Machine-learning estimates, not calculations

cassiterite (tin dioxide), Te–Al defect pair (Te_O–Al_Sn) by ML-predicted HSE (remark: shallow levels aren't counted) => ε(3+/1+) − Ev 1.22 eV
beta-gallium oxide, Re–P defect pair (Re_Ga–P_Ga) by estimated HSE (remark: shallow levels aren't counted) => ε(1+/0) − Ev 3.66 eV
4H-silicon carbide, K–Ga defect pair (K_C–Ga_Si) by estimated HSE (remark: shallow levels aren't counted) => ε(2+/1+) − Ev 1.1 eV
diamond-cubic Ge (space group Fd-3m), vacancy of Ge next to interstitial Cu by ML-HSE (remark: shallow levels aren't counted) => ε(2-/3-) − Ev 0.54 eV
magnesium oxide (MgO), Cl–Re defect pair (Clᵢ–Re_Mg) by surrogate HSE (remark: shallow levels aren't counted) => ε(1-/2-) − Ev 6.31 eV
cubic boron arsenide (space group F4̄3m), Zr–As defect pair (Zr_B–As_B) by ML-predicted HSE (remark: shallow levels aren't counted) => ε(3+/2+) − Ev 0.37 eV
α-alumina, Li–Co defect pair (Liᵢ–Coᵢ) by surrogate HSE (remark: shallow levels aren't counted) => ε(1+/0) − Ev 6.44 eV
alpha-quartz silica, O–Na defect pair (O_Si–Na_Si) by surrogate HSE (remark: shallow levels aren't counted) => ε(1-/2-) − Ev 3.44 eV
hexagonal boron nitride, H–Fe defect pair (Hᵢ–Feᵢ) by estimated HSE (remark: shallow levels aren't counted) => ε(1+/0) − Ev 2.44 eV
beta-silicon nitride (space group P6₃/m), C–B defect pair (C_N–B_Si) by ML-estimated HSE (remark: shallow levels aren't counted) => ε(1-/2-) − Ev 3.25 eV
bixbyite In2O3 (space group Ia-3), F on O's site next to Si on O's site by ML-HSE (remark: shallow levels aren't counted) => ε(1+/0) − Ev 2.09 eV
monoclinic zirconia (space group P2₁/c), Hf–Cl defect pair (Hf_Zr–Cl_O) by surrogate HSE (remark: shallow levels aren't counted) => ε(3+/1+) − Ev 0.53 eV
wurtzite ZnO (space group P63mc), Ca on Zn's site next to S on O's site by ML-predicted HSE (remark: shallow levels aren't counted) => ε(3+/2+) − Ev 0.06 eV
wurtzite beryllium oxide, Cl–Ca defect pair (Cl_O–Ca_Be) by ML-HSE (remark: shallow levels aren't counted) => ε(1+/1-) − Ev 7.93 eV
diamond cubic Si (space group Fd-3m), Zn on Si's site next to interstitial Mn by ML-predicted HSE (remark: shallow levels aren't counted) => ε(0/1-) − Ev 1.13 eV
baddeleyite-type hafnium oxide, H–As defect pair (Hᵢ–As_O) by ML-HSE (remark: shallow levels aren't counted) => ε(8+/6+) − Ev 0.63 eV